According to ML-r²SCAN+rVV10 with HSE06 band edges, a film of cubic Pt(111) on monoclinic Lu2Si2O7(110) (remark: this method failed a lab check) has a p-type Schottky barrier of 3.46 eV.
At the ML-r²SCAN+rVV10 with HSE06 band edges level, a film of hexagonal NbN(10-10) on tetragonal Cu2ZnGeS4(001) (remark: this method failed a lab check) shows a p-type Schottky barrier of 0.34 eV.